Properties predicted by machine learning for materials that may not exist

compound & space group & case & theory & remark & result \\
\hline
monoclinic hafnium platinum silicide Hf₄PtSi₅ & Cm, #8 & - & ML-r²SCAN & - & average linear thermal expansion coefficient at 300 K 8.5 10⁻⁶/K \\
trigonal calcium palladium barium silicide Ca₂Pd₃BaSi₂ & P3m1, #156 & - & ML-r²SCAN & - & B0 54 GPa \\
KMn2Cr3Te8 & C2/m & - & ML-r2SCAN+rVV10 & - & plasma energy ħω_p 1.83 eV \\
CdF₂(110) (fluorite structure) with a Rh(001) overlayer & - & - & ML-r2SCAN+rVV10 with HSE06 band edges & - & electron Schottky barrier 0.87 eV \\
orthorhombic barium lutetium silver telluride BaLuAgTe₃ & Cmcm, #63 & (130) surface & ML-RPBE & - & energy of hydrogen adsorption with the revised Perdew–Burke–Ernzerhof (RPBE) functional 1.34 eV \\
tetragonal hafnium zirconium copper sulfide Hf₃ZrCu₁₆S₁₆ & P-42m, #111 & - & ML-r²SCAN & - & conduction-band effective mass 0.74 m_0 \\
tetragonal yttrium niobate & I4₁/a, #88 & Cl on the O site & ML-HSE06 & further charges may be stable & trap level Et − Ev (+1/0) 3.92 eV \\
GaN covered by Pr₀.₆Al₀.₄O₁.₅ & - & - & ML-r2SCAN with hybrid band edges & a learned potential made the glass; this method failed a lab check; 4f levels left out & conduction-band edge of the insulator above that of the semiconductor 1.86 eV \\
tetragonal magnesium beryllium mercury telluride MgBe₂HgTe₄ & I-42m, #121 & Al on the Be site & ML-r2SCAN+rVV10 with HSE06 band edges & further charges may be stable & trap level Et − Ev (+1/0) 2.08 eV \\
rhombohedral tin(IV) carbonate & R-3, #148 & - & ML-r²SCAN & without LO-TO splitting & ω_max(Γ) 1535 cm⁻¹ \\
In0.3125Ga0.6875Sb/In0.75Al0.25Sb on InAs0.4375Sb0.5625(001) & - & - & ML-HSE06 + SOC & this method failed a lab check & conduction-band edge of the second layer above that of the first layer 0.35 eV \\
tetragonal ordered Sn₀.₂Si₀.₈ & I-42d, #122 & - & ML-r²SCAN & - & ΔEf 0.12 eV/atom \\